These calculated values have been blurred a little, so none is exact.

For an arsenic atom occupying a nitrogen lattice site paired with a magnesium atom occupying a gallium lattice site (AsN–MgGa) in GaN (remark: As_N–Mg_Ga can rearrange into a lower defect), the approximate r2SCAN energy of the lowest-lying structure found with net charge -1 and pair distance 4.54 Å, referenced to the closest pair is -0.33 eV.
The value we adopt for the approximate r2SCAN complex binding energy for ($\mathrm{B_{Si}}$-$\mathrm{Va_{Si}}$)$^{-}$ formed from $\mathrm{B_{Si}}^{-}$ + $\mathrm{Va_{Si}}^{0}$ (energy cost of separating the pair) of a boron-vacancy complex (BSi–VSi) in Si is -0.11 eV.
For a Σ5(310) grain boundary in Mo with O at interstitial site 3, substitutional C at the loose site and substitutional O at the tight site, the approximate r2SCAN segregation energy per point defect is about -2.10 eV.
Note on a lanthanum atom occupying a hafnium lattice site paired with a nitrogen atom occupying an oxygen lattice site (LaHf–NO) in ordered Hf$_{0.5}$Zr$_{0.5}$O$_2$ (Pc, ordered alloy structure): metastable transition level ε(0/+) measured from the VBM with approximate HSE06 is about 1.61 eV.
The predicted complex binding energy for E$_F$ at the VBM (energy cost of separating the pair) for a carbon atom occupying a silicon lattice site paired with hydrogen in an interstitial position ($\mathrm{C_{Si}}$–$\mathrm{H_{i}}$) in quartz (SiO$_2$) (P3$_2$21), using approximate HSE06, is about 0.23 eV.
For the electron barrier height of a Fe (110) coating on orthorhombic perovskite-structured LaScO$_3$ (100), approximate r²SCAN+rVV10 with HSE06 band edges yields 1.9 eV.
For the segregation energy from bulk GaAs of an interstitial hydrogen impurity at the film-substrate interface of GaAs on Ge(001) (1.55 × 10¹⁴ atoms per square centimeter) (remark: another sort of site lies lower), approximate r2SCAN yields about -0.32 eV.
